These calculated values have been blurred a little, so none is exact

Calculations on C interstitial migration in SiO2 (No. 154) (α-quartz, q = 0) with approximate r²SCAN (remark: The r2SCAN search in 72 sites also met a path whose top is at only about 2.5 eV; The lowest form's or the saddle's largest moves, in the smaller cell and then in HSE06, add up to over 0.8 Å, so HSE06's value is less sure) yield a migration barrier (in all three dimensions) of 3.05 eV. With approximate HSE06, we obtain for the complex formed by a F dopant on an O site and a Hf vacancy (F_O–V_Hf) in baddeleyite-type HfO2 (remark: the host may rearrange around F_O–v_Hf(+2); a lower state of F_O–v_Hf(+2) may be missing; v_Hf(+1) can rearrange into a lower defect; the host may rearrange around v_Hf(+1); a lower state of v_Hf(+1) may be missing) a binding energy (positive if they attract) (F_O(+1) + v_Hf(+1) → F_O–v_Hf(+2)) of 0.12 eV.